ScSb3Se6 (R-3m) by ML-r2SCAN+rVV10 => orientation-averaged linear expansion coefficient α(300 K) 14 ppm/K